{"compound": "Ba2NiS4O10Cl2", "space_group": "P-1", "method": "ML-HSE06", "estimated electronic band gap [eV]": 4.34}
{"compound": "Li3Y7CrSe3S10", "space_group": "P2", "method": "ML-HSE06", "estimated electronic band gap [eV]": 1.61}
{"compound": "K7NaEr8S16", "space_group": "Pm", "method": "ML-DD-r²SCANH", "remark": "4f levels left out", "estimated electronic band gap [eV]": 3.70}
{"compound": "Zn2BeWO6", "space_group": "R3", "method": "ML-HSE06", "estimated electronic band gap [eV]": 4.25}
{"compound": "Li5GaF8", "space_group": "P4_332", "method": "ML-HSE06", "estimated electronic band gap [eV]": 9.32}
{"compound": "Y2In2Te2SeS4", "space_group": "C2/m", "method": "ML-HSE06", "estimated electronic band gap [eV]": 1.42}
{"compound": "GeW18S35", "space_group": "P3m1", "method": "ML-HSE06", "estimated electronic band gap [eV]": 0.48}
{"compound": "TiPtAl", "space_group": "P-62c", "method": "ML-HSE06", "estimated electronic band gap [eV]": 0.00}
{"compound": "manganese(II) metaphosphate", "space_group": "C2/m", "method": "ML-HSE06", "estimated electronic band gap [eV]": 5.63}
{"compound": "CrFeSb2F12", "space_group": "P-1", "method": "ML-HSE06", "estimated electronic band gap [eV]": 3.18}
{"compound": "Ba2Al5F19", "space_group": "P21/m", "method": "ML-HSE06", "estimated electronic band gap [eV]": 9.83}
{"compound": "BaPbHfTiSe6", "space_group": "P21/m", "method": "ML-HSE06", "estimated electronic band gap [eV]": 0.96}